Machine-learning estimates, not calculations

ML-estimated HSE06 gives the Mg–Li complex (Mg<sub>Ge</sub>–Li<sub>Ge</sub>) in alpha-germanium a binding energy E<sub>b</sub> (> 0 is attractive) for neutral defects of 0.9 eV.

surrogate HSE06 predicts that the O–Cu complex (O<sub>i</sub>–Cu<sub>i</sub>) in alpha-aluminum oxide (remark: shallow levels aren't counted) has a transition level ε(3-/-) measured from the VBM of 7.84 eV.

ML-estimated HSE06 predicts that the Sc–Cu complex (Sc<sub>Hf</sub>–Cu<sub>Hf</sub>) in m-hafnia has a binding energy E<sub>b</sub> (> 0 is attractive) for neutral defects of 0.79 eV.

ML-predicted HSE06 predicts that the Ta–Fe complex (Ta<sub>Zr</sub>–Fe<sub>Zr</sub>) in m-zirconium dioxide (remark: shallow levels aren't counted) has a transition level ε(-/0) measured from the VBM of 3.13 eV.

ML-HSE06 predicts that the Cr–Be complex (Cr<sub>i</sub>–Be<sub>Al</sub>) in wurtzite aluminum nitride [P6<sub>3</sub>mc, No. 186] has a binding energy E<sub>b</sub> (> 0 is attractive) for (Be<sub>Al</sub>-Cr<sub>i</sub>)<sup>2+</sup> from Be<sub>Al</sub><sup>0</sup> + Cr<sub>i</sub><sup>2+</sup> of 2.12 eV.

ML-HSE06 gives the Ga–Ga complex (Ga<sub>B</sub>–Ga<sub>B</sub>) in cubic boron nitride a binding energy E<sub>b</sub> (> 0 is attractive) for (Ga<sub>B</sub>-Ga<sub>B</sub>)<sup>-</sup> from Ga<sub>B</sub><sup>-</sup> + Ga<sub>B</sub><sup>0</sup> of -0.08 eV.

estimated HSE06 predicts that vacancy-assisted diffusion of substitutional Zn on Si sites in diamond-cubic silicon (neutral charge state) has a migration barrier of 1.51 eV.

ML-HSE06 predicts that the Ti–Ca complex (Ti<sub>Y</sub>–Ca<sub>Y</sub>) in cubic yttria has a binding energy E<sub>b</sub> (> 0 is attractive) for (Ca<sub>Y</sub>-Ti<sub>Y</sub>)<sup>+</sup> from Ca<sub>Y</sub><sup>0</sup> + Ti<sub>Y</sub><sup>+</sup> of 0.44 eV.